# Values estimated by a neural network for known or invented materials

ML-r²SCAN run on trigonal BiTeAt (No. 156) (remark: without LO-TO splitting) finished: top optical phonon = 140 cm-1